Estimates from a network trained on simulations (not first-principles results):

* monoclinic MoOF4 (P2_1/c): ML-r2SCAN and r2SCAN+rVV10 electronic contribution to the dielectric constant 2.47
* Nb5Si3 on InP(110): ML-r2SCAN meta-GGA interface energy E_int 0.96 J/m^2
* monoclinic Ca5FeO6 (calcium iron oxide) (C2/m), (001) facet: an ML model of the study of adsorption in HSE06+D4 (starting from r2SCAN's structures) energy of adsorption of H2O from the D4-corrected HSE06 hybrid functional -0.96 eV
* Ba3HfO5 (P4/nmm): ML-HSE06, on the structure from r2SCAN electronic contribution to the dielectric constant 3.70
* tetragonal Y2Ag2O7 (yttrium silver oxide) (I4_1/a): ML-r2SCAN+U m_e* 1.50 m_e
* Fm-3m TaN(100) on R-3m Sr3P2O8(0001): ML-r2SCAN+rVV10 (remark: this method failed a lab check) interface separation energy 0.57 J/m^2
* orthorhombic CoSiO3 (Ibam): ML-r2SCAN meta-GGA m_e* 22.0 m_e
* triclinic Cd2Ag2SnTe2Se3 (P1): ML-r2SCAN+rVV10 (remark: without LO-TO splitting) maximum zone-center phonon frequency (no LO-TO splitting) 213 cm-1
* glassy Si0.58P0.31Pb0.06B0.05O2.07: ML-r2SCAN meta-GGA (remark: a learned potential made the glass) static relative permittivity 4.77
* Li dissolved in W at 400 K: ML-r2SCAN meta-GGA grain-boundary segregation free energy ΔG_seg -0.85 eV
* tetragonal NaGe (sodium germanide) (I4_1/a), (130) facet: ML-r2SCAN meta-GGA surface energy σ 0.38 J/m^2
* triclinic MnCr2O8 (manganese chromium oxide) (P-1): ML-r2SCAN+U (remark: without LO-TO splitting) maximum zone-center phonon frequency (no LO-TO splitting) 1047 cm-1
* a-Al0.9Zr0.1Ox: ML-r2SCAN+rVV10 (remark: a learned potential made the glass) energy of formation -3.28 eV per atom
* monoclinic Ga2SiO5 (C2/m): ML-HSEsol estimated electronic band gap 5.28 eV
* SrxCa1−xSnO3 (x = 0.5)/LaAlxSc1−xO3 (x = 0.25) interface, pseudomorphic on PbSnO3(001): an ML model of a dielectric-dependent hybrid + SOC (remark: this method failed a lab check) valence band step from LaAl0.25Sc0.75O3 to Sr0.5Ca0.5SnO3 -0.68 eV
* NiPb–a-Al2O3 interface, interfacial oxygen 4.5 nm⁻²: ML-r2SCAN meta-GGA (remark: a learned potential made the glass) rigid work of separation 1.46 J/m^2
* Ti7Ga3 (I4): ML-r2SCAN meta-GGA formation energy from the elements -0.37 eV per atom
* amorphous Ga89Ta11 oxide: an ML model of a learned potential ρ 4.75 g/cm3
* triclinic In4GaAl3P8 (indium gallium aluminum phosphide) (P1), 300 K: ML-r2SCAN+rVV10 κ_lat without phonon-isotope scattering 25.6 W/(m·K)
* monoclinic SmV3O9 (samarium vanadium oxide) (C2/c), Sm/V site exchange, charge: 0: ML-r2SCAN meta-GGA formation energy of a pair of neighbouring anti-site defects 3.80 eV
* N dissolved in Ni at 900 K: ML-r2SCAN meta-GGA grain-boundary segregation free energy ΔG_seg -0.79 eV
* triclinic Mg16Cd8Hg16Se35S5 (P1), (110) facet, from the bulk band edges: ML-r2SCAN+rVV10 ionization potential (IP) 6.00 eV
* orthorhombic WB2 (tungsten boride) (Pmmn), (210) facet: ML-r2SCAN meta-GGA surface energy σ 2.92 J/m^2
* rhombohedral Cs2SiTeO6 (R3): ML-r2SCAN meta-GGA hole effective mass m_h* 12.0 m_e